| crystal | theory | remark | static dielectric constant |
|---|---|---|---|
| amorphous Si84N16 (ρ = 2.321 g/cm³) | ML-r²SCAN | a learned potential made the glass | 16 |
| amorphous In2O3–SnO2–Ga2O3 (36.1 mol% In2O3, 49.6 mol% SnO2, 14.3 mol% Ga2O3) | ML-r²SCAN | a learned potential made the glass | 15 |
| melt-quenched amorphous zirconium aluminum bismuth oxide (Zr0.46Al0.31Bi0.23O1.73) | ML-r²SCAN | a learned potential made the glass | 20 |
| amorphous Zr64W36 oxide | ML-r²SCAN | a learned potential made the glass | 17 |
| amorphous (Y2O3)0.72(Al2O3)0.28 | ML-r²SCAN | a learned potential made the glass | 16 |
| amorphous Ta28S72 (at.%) | ML-r²SCAN | a learned potential made the glass | 14 |
| amorphous Zn56Ga26Ge18 oxide | ML-r²SCAN | a learned potential made the glass | 12 |
| amorphous Zn41Rh38Ca21 oxide | ML-r²SCAN | a learned potential made the glass | 14 |
| amorphous Hf0.88Mg0.12O1.487N0.262 | ML-r²SCAN | a learned potential made the glass | 20 |
| amorphous Zn32In31Mo19P18 oxide | ML-r²SCAN | a learned potential made the glass | 12 |
| amorphous Si0.66Ca0.25Y0.09O0.586N0.746 | ML-r²SCAN | a learned potential made the glass | 11 |
| amorphous Si51Zr32Sr17 oxide | ML-r²SCAN | a learned potential made the glass | 10 |
| amorphous SnO2–ZnO–In2O3 (68.1 mol% SnO2, 22 mol% ZnO, 9.9 mol% In2O3) | ML-r²SCAN | a learned potential made the glass | 15 |
| amorphous Ti52B48 oxynitride with 42% N | ML-r²SCAN | a learned potential made the glass | 17 |
| amorphous Al31N56H13 (at.%, ρ = 2.581 g/cm³) | ML-r²SCAN | a learned potential made the glass | 8 |
| amorphous (HfO2)0.792(ZrO2)0.146(Ta2O5)0.042(SiO2)0.021 | ML-r²SCAN | a learned potential made the glass | 20 |
| amorphous (Ta2O5)0.389(TeO2)0.611 | ML-r²SCAN | a learned potential made the glass | 21 |
| amorphous H44B34N22 at 1.892 g/cm³ | ML-r²SCAN | a learned potential made the glass | 5.7 |
| amorphous Se73O17Mg10 oxide | ML-r²SCAN | a learned potential made the glass | 9 |
| amorphous Si62Al38 oxynitride with 53% N | ML-r²SCAN | a learned potential made the glass | 8 |
| amorphous Ge59As6Sb35 (at.%) | ML-r²SCAN | a learned potential made the glass | 29 |
| melt-quenched amorphous ScON (42.5 at.% Sc, 44.8 at.% O and 12.6 at.% N) | ML-r²SCAN | a learned potential made the glass | 22 |
| amorphous Hf78Al22 oxide | ML-r²SCAN | a learned potential made the glass | 17 |
| melt-quenched amorphous niobium hafnium silicon gallium oxide (Nb0.75Hf0.12Si0.08Ga0.05O2.35) | ML-r²SCAN | a learned potential made the glass | 19 |
| amorphous (Ga2O3)0.44(In2O3)0.303(Al2O3)0.092(SnO2)0.165 | ML-r²SCAN | a learned potential made the glass | 13 |
| amorphous Ta64W36 oxide | ML-r²SCAN | a learned potential made the glass | 16 |
| amorphous (Nb2O5)0.383(HfO2)0.436(La2O3)0.12(SiO2)0.06 | ML-r²SCAN | a learned potential made the glass | 20 |
| amorphous Al54Y27Zr19 oxynitride with 69% N | ML-r²SCAN | a learned potential made the glass | 17 |
| amorphous In10Ge7As44Se39 (at.%) | ML-r²SCAN | a learned potential made the glass | 15 |
| amorphous (Al2O3)0.274(In2O3)0.207(MgO)0.326(ZnO)0.193 | ML-r²SCAN | a learned potential made the glass | 11 |
| amorphous (HfO2)0.514(Y2O3)0.143(ZrO2)0.229(BaO)0.114 | ML-r²SCAN | a learned potential made the glass | 19 |
| amorphous Se75W12Si13 oxide | ML-r²SCAN | a learned potential made the glass | 10 |